Crystal & Space group & Case & Functional & Remark & Result \\
\hline
glassy La₂O₃-TiO₂-SiO₂ (31.5 mol% TiO₂ and 11 mol% SiO₂, balance La₂O₃) & - & - & ML-r²SCAN & a learned potential made the glass & formation energy per atom (ΔEf) -3.42 eV/atom \\
glassy Lu₀.₅₂Ge₀.₄₈OxNy (N/(N+O) = 0.41) & - & - & ML-r2SCAN+rVV10 & a learned potential made the glass & density (d) 7.44 g/cm^3 \\
CdZnS₂ & P4̄m2 & Ag replacing Cd (Ag_Cd) & an ML model of the study of a defect (r2SCAN, against HSE06's band edges, with one trapped carrier's self-interaction removed) & further charges may be stable & ΔHf of the defect at EF = E_VBM + Eg/2 in its most favorable growth limit 0.38 eV \\
Ir & Fm3̄m & Co as a dilute alloying solute & ML-r²SCAN & - & dissolution energy from the elemental solute 0.12 eV \\
amorphous In52Lu48 oxide & - & - & ML-r2SCAN+rVV10 & a learned potential made the glass & formation energy per atom (E_form) -2.68 eV/atom \\
TcSnPbO6 & P1 & - & ML-r²SCAN & - & bulk modulus 127 GPa \\
VW7(P2O7)8 & P-1 & (21-1) surface & ML-r2SCAN+U & - & valence band maximum below the vacuum level 6.01 eV \\
glassy In₂O₃-Al₂O₃-Ga₂O₃-ZnO (31.5 mol% Al₂O₃, 14.8 mol% ZnO and 11.1 mol% Ga₂O₃, balance In₂O₃) & - & - & ML-r2SCAN with HSE06's shift & a learned potential made the glass; this method failed a lab check & estimated Tauc gap 2.84 eV \\
VRhPdAu & P4mm & - & ML-r²SCAN & - & shear modulus G 60 GPa \\
Ni₂Al₈Sb & C2/m & - & ML-r²SCAN & - & bulk modulus 94 GPa \\
Sr₂As₂O₇ & C2/m & - & ML-r²SCAN & - & ΔHf -2.25 eV/atom \\
Sr₃Sn₃Sb₈S₁₈ & Cm & - & ML-r²SCAN & - & ε_elec from r2SCAN 10.2 \\
Cu₂VO₃ & Pccm & one copper and one vanadium atom with their lattice sites swapped, charge: 0 & ML-r2SCAN+U & - & energy required to interchange two atoms on nearby lattice sites 1.60 eV \\
ScCu3Ga2 & C2/m & (20-1) surface & ML-r²SCAN & - & E_ads(F) from r2SCAN -2.00 eV \\
AgC₂Se₂O₆F₆ bilayer & - & - & ML-r2SCAN+rVV10 & this method failed a lab check & W_sep 0.195 J/m^2 \\
CdLu4Hf(AsO4)6 & Imm2 & neutral O vacancy, O-rich & ML-r²SCAN & - & defect formation enthalpy ΔHf 2.04 eV \\
CaMoO₄ & I4₁/a & N replacing O (N_O) & ML-HSE06 & further charges may be stable & acceptor ionization energy (0/-) 2.25 eV \\
GaGeSe₃ & P3̄1m & (0001) surface plane, from the bulk band edges & ML-HSE06 & - & valence band maximum below the vacuum level 6.17 eV \\
AgAlS₂ & I4̄2d & (102) surface plane, from the bulk band edges & ML-r²SCAN & - & valence band maximum below the vacuum level 6.41 eV \\
Nb(110)/Sr-terminated orthorhombic perovskite-structured SrSnO₃(010) interface & - & - & ML-r2SCAN+rVV10 & this method failed a lab check & ideal work of separation 1.32 J/m^2 \\
Eu₂Mn₂O₇ & Fd3̄m & (211) surface plane & ML-r²SCAN & - & E_ads(C) from r2SCAN 3.04 eV \\
glassy Ta₀.₈Al₀.₂OxNy (N/(N+O) = 0.37) & - & - & ML-r2SCAN+rVV10 & a learned potential made the glass & formation energy per atom (E_form) -2.36 eV/atom \\
glassy Al₂O₃-SiO₂-Li₂O-SrO (30.2 mol% SiO₂, 11.1 mol% SrO and 6.3 mol% Li₂O, balance Al₂O₃) & - & - & ML-r2SCAN with HSE06's shift & a learned potential made the glass; this method failed a lab check & estimated Tauc gap 5.85 eV \\
Sr₄As₂O(001) [I4/mmm] covered by Cu₂ZnGeS₄(001) [I4̄2m] & - & - & ML-r2SCAN+rVV10 & this method failed a lab check & ideal work of separation 1.08 J/m^2 \\